Neural-network predictions for known or invented materials (not simulated directly).

ML-GGA-PBEsol gives SeTa2Nb5 [I4/mmm] a shear modulus of 50 GPa.